Machine-learning estimates, not calculations

film of B13C2(01-12) [R-3m] on BiO2(100) [C2/c] by ML-predicted r2SCAN+rVV10 (remark: this method failed a lab check: work of separation) => work of separation 3.94 J/m²
film of TiB2(0001) [P6/mmm] on BaAg2(011) [Imma] by ML-predicted r2SCAN+rVV10 => work of separation 2.28 J/m²
film of Er(0001) [P6_3/mmc] on CaSe(100) [Fm-3m] by ML-predicted r2SCAN+rVV10 (remark: this method failed a lab check: work of separation) => work of separation 1.02 J/m²
P-6m2 NbN(10-10) on I-43d Bi4Si3O12(110) by ML-predicted r2SCAN+rVV10 (remark: this method failed a lab check: work of separation) => work of separation 1.08 J/m²
film of SrN6(011) [Fddd] on LiI(100) [Fm-3m] by ML-predicted r2SCAN+rVV10 => work of separation 0.35 J/m²
film of Hf(10-10) [P6_3/mmc] on MnPt(110) [P4/mmm] by ML-predicted r2SCAN+rVV10 => work of separation 4.33 J/m²
P63/mcm Ti5Si3(10-10) on Fm-3m ThN(110) by ML-predicted r2SCAN+rVV10 => work of separation 3 J/m²
film of CsPbF3(100) [Pm-3m] on BaI2(100) [Pnma] by ML-predicted r2SCAN+rVV10 => work of separation 0.22 J/m²
film of TiRu(111) [Pm-3m] on KLaO2(10-14) [R-3m] by ML-predicted r2SCAN+rVV10 (remark: this method failed a lab check: work of separation) => work of separation 1.57 J/m²
film of ScPO4(100) [I4_1/amd] on BaPdS2(010) [Cmcm] by ML-predicted r2SCAN+rVV10 => work of separation 0.82 J/m²
film of BaS(100) [Fm-3m] on BaTiF6(10-10) [R-3m] by ML-predicted r2SCAN+rVV10 => work of separation 0.3 J/m²
film of TiAl(001) [P4/mmm] on Be(0001) [P6_3/mmc] by ML-predicted r2SCAN+rVV10 => work of separation 4.2 J/m²
film of SrHg(110) [Pm-3m] on YP(100) [Fm-3m] by ML-predicted r2SCAN+rVV10 => work of separation 1.06 J/m²
P-3m1 CaMg2As2(10-11) on C2/c PrNbO4(22-1) by ML-predicted r2SCAN+rVV10 => work of separation 0.84 J/m²
Pm-3m Cu3Au(110) on P4/mmm FePt(101) by ML-predicted r2SCAN+rVV10 => work of separation 2.89 J/m²
P-4m2 InGaP2(100) [zincblende (110)] on F-43m GaP(100) by ML-predicted r2SCAN+rVV10 => work of separation 0.98 J/m²
film of Zr(0001) [P6_3/mmc] on NdMg2(110) [Fd-3m] by ML-predicted r2SCAN+rVV10 => work of separation 2.4 J/m²
film of Mg(0001) [P6_3/mmc] on YScO3(110) [Pnma] by ML-predicted r2SCAN+rVV10 (remark: this method failed a lab check: work of separation) => work of separation 0.99 J/m²
film of BeS(111)A [F-43m] on LaOF(101) [P4/nmm] by ML-predicted r2SCAN+rVV10 => work of separation 1.32 J/m²
film of In(101) [I4/mmm] on BeS(111)B [F-43m] by ML-predicted r2SCAN+rVV10 (remark: this method failed a lab check: work of separation) => work of separation 0.59 J/m²
Ba(110) on a Mg-ended KMgF3(001) substrate by ML-predicted r2SCAN+rVV10 (remark: this method failed a lab check: a work of adhesion's change between two substrates) => work of separation 0.53 J/m²
Zr(0001) on a LaGaO3(100) substrate by ML-predicted r2SCAN+rVV10 (remark: this method failed a lab check: a work of adhesion's change between two substrates) => work of separation 3.22 J/m²
R-3 Y6WO12(11-20) on Pnma BaBr2(001) by ML-predicted r2SCAN+rVV10 => work of separation 0.77 J/m²
film of BaO2(001) [I4/mmm] on Zr2N2S(0001) [P6_3/mmc] by ML-predicted r2SCAN+rVV10 => work of separation 0.84 J/m²